Rough figures, taken from calculations and perturbed at random

alpha-Al2O3 in R-3c, Ca on Al's site next to F on O's site by approximate hybrid DFT (HSE06) → transition level above valence band (0/-2) 7.61 eV
gallium nitride (GaN), Ca substituting for Ga (Ca$_\text{Ga}$) by approximate hybrid DFT (HSE06) → transition level above valence band (+1/0) -0.15 eV
beta-Si3N4 in P63/m, Al on Si's site next to Al on Si's site by approximate hybrid DFT (HSE06) → transition level above valence band (-1/-2) 1.53 eV
aluminum nitride (AlN), O–Zr defect pair (O$_\text{N}$–Zr$_\text{Al}$) by approximate hybrid DFT (HSE06) → transition level above valence band (+2/+1) 4.01 eV
HZO (HfZrO$_4$) in Pc, La–W defect pair (La$_\text{Zr}$–W$_\text{Hf}$), chemically ordered alloy by approximate hybrid DFT (HSE06) → transition level above valence band (+2/+1) 0.56 eV
InGaZnO4 in P2/m, Hf on In's site next to a vacancy of Ga, an ordered alloy by approximate hybrid DFT (HSE06) (remark: Hf_In–v_Ga(+2) can rearrange into a lower defect; the host may rearrange around Hf_In–v_Ga(+2); the host may rearrange around Hf_In–v_Ga(+1); Hf_In–v_Ga can rearrange into a lower defect) → transition level above valence band (+2/+1) 0.78 eV
zircon (ZrSiO$_4$), La–P defect pair (La$_\text{Zr}$–P$_\text{Si}$) by approximate hybrid DFT (HSE06) → transition level above valence band (+1/0) 0.3 eV
monoclinic ZrO2 in P21/c, Mg on Zr's site next to Sc on Zr's site by approximate hybrid DFT (HSE06) (remark: the host may rearrange around Mg_Zr–Sc_Zr(0)) → transition level above valence band (0/-1) 1.18 eV